Surrogate-model predictions

ML-estimated HSE06 hybrid DFT gives a defect pair of interstitial nickel and a molybdenum-on-hafnium substitution (Ni_{i}–Mo_{Hf}) in monoclinic hafnia (P21/c, no. 14) a binding energy (positive if they attract) (Fermi level at mid-gap) of 0.09 eV.